# Machine-learning estimates for materials that may not exist

ML-r2SCAN+rVV10 gives a-C63B37 (mass density 2.777 g cm⁻³) (remark: a learned potential made the glass) a Young's modulus of 464 GPa.

ML-DFT-r2SCAN predicts that YSc4Pt3O8 (space group #12) has a bulk modulus of 160 GPa.

ML-r2SCAN+rVV10 predicts that amorphous P56Ba32Ni12 oxide (remark: a learned potential made the glass) has a formation energy of -2.73 eV/atom.

ML-r2SCAN+U gives NiMnAs4O12 (space group #5) a hole mass of 22.4 m_e.

ML-r2SCAN+rVV10 with HSE06 band edges gives an orthorhombic NiB(010) contact to rhombohedral CdCN2(11-20) (remark: this method failed a lab check) an electron barrier of 2.22 eV.

ML-DFT-r2SCAN gives KTa(AsO4)2 (space group #19) a hole mass of 10.6 m_e.

ML-DFT-HSE06 predicts that Be on Al's site in GaAlF6 (space group R-3) (remark: further charges may be stable) has a transition level above valence band (0/-1) of 1.97 eV.

ML-r2SCAN+U gives Al32O47 (space group P1) (at 300 K) an isotopically pure lattice thermal conductivity of 19.6 W/(m K).

ML-DFT-r2SCAN predicts that NbAl3 (space group #139) has a phonon-limited resistivity at 300 K of 22.4 μΩ cm.

ML-DFT-r2SCAN predicts that LiHgBS3 (space group Cc) has an electronic permittivity of 5.69.

ML-DFT-r2SCAN predicts that a neutral vacant copper site (Va_Cu) in CuCd2SnS4 (space group #121) (Cu-rich) has a formation energy of 0.35 eV.

ML-DFT-r2SCAN gives GaCuO3 (space group #62) a static dielectric constant of 17.2.